At the ML-r2SCAN level, AuCo2O4 [P-31m] shows an imaginary part of the relative permittivity at 633 nm of 4.0. At the ML-r2SCAN level, Co$_3$IrPd$_4$ [P4mm] shows an imaginary part of the relative permittivity at 633 nm of 24.5. According to ML-r2SCAN, Pt$_2$CuAl [P4mm] has an imaginary part of the relative permittivity at 633 nm of 17.1. According to ML-r2SCAN, InGa$_2$CuAgAu$_2$ [F$\bar{4}$3m] has an imaginary part of the relative permittivity at 633 nm of 16.0. At the ML-r2SCAN level, Ba$_2$Pd$_4$Ga$_3$As [P$\bar{4}$m2] shows an imaginary part of the relative permittivity at 633 nm of 13.1. At the ML-r2SCAN level, ZnInGa2 [R-3m] shows an imaginary part of the relative permittivity at 633 nm of 27.1. At the ML-r2SCAN level, CaPt$_5$ [Cmmm] shows an imaginary part of the relative permittivity at 633 nm of 24.0. At the ML-r2SCAN level, Ca$_3$TbAl$_5$Ni$_2$ [P$\bar{3}$m1] shows an imaginary part of the relative permittivity at 633 nm of 17.2. According to ML-r2SCAN, Nb$_5$Au$_4$Si$_4$ [I4/m] has an imaginary part of the relative permittivity at 633 nm of 21.2. At the ML-r2SCAN level, YSc15Zr4 [P4/mmm] shows an imaginary part of the relative permittivity at 633 nm of 15.3. At the ML-r2SCAN level, Ba$_2$SrZn [P4mm] shows an imaginary part of the relative permittivity at 633 nm of 9.0. At the ML-r²SCAN+rVV10 level, ScTcB [P$\bar{3}$] shows an imaginary part of the relative permittivity at 633 nm of 22.9. At the ML-r2SCAN level, Sr2CuGa7 [P-4m2] shows an imaginary part of the relative permittivity at 633 nm of 26.7. At the ML-r2SCAN level, ThCr2Si2-type YIr$_2$Si$_2$ shows an imaginary part of the relative permittivity at 633 nm of 16.7. According to ML-r2SCAN, Au5Ir2Sn [I4/mmm] has an imaginary part of the relative permittivity at 633 nm of 21.7. At the ML-r2SCAN level, NbZn$_5$Pd$_3$Pt$_3$ [Pc] shows an imaginary part of the relative permittivity at 633 nm of 24.8. At the ML-r2SCAN level, La2Rh4AuSn3 [P-4m2] shows an imaginary part of the relative permittivity at 633 nm of 17.6. At the ML-r2SCAN level, SrMgCu10 [Pmmm] shows an imaginary part of the relative permittivity at 633 nm of 10.5. At the ML-r2SCAN level, Sr$_2$La$_3$V$_4$Ga$_8$Rh$_2$ [Imm2] shows an imaginary part of the relative permittivity at 633 nm of 21.5. At the ML-r2SCAN level, Ca$_2$AuIn [Fm$\bar{3}$m] shows an imaginary part of the relative permittivity at 633 nm of 5.3. According to ML-r2SCAN, Li$_2$ScIn$_2$ [I4/mmm] has an imaginary part of the relative permittivity at 633 nm of 16.7. At the ML-r2SCAN level, TbAuGe [P6$_3$mc] shows an imaginary part of the relative permittivity at 633 nm of 34.3. At the ML-r2SCAN level, CaIrGa [P-62m] shows an imaginary part of the relative permittivity at 633 nm of 22.3. At the ML-r2SCAN level, Pd$_6$AgAu [P4/mmm] shows an imaginary part of the relative permittivity at 633 nm of 16.8.